* AlIn<sub>4</sub>Li<sub>2</sub>As<sub>3</sub>Se<sub>4</sub> [I-4m2]: ML-r²SCAN+rVV10 effective mass of electrons 0.127 m₀
* Zn<sub>2</sub>BaSe<sub>3</sub> [Cc]: ML-r²SCAN+rVV10 effective mass of electrons 0.256 m₀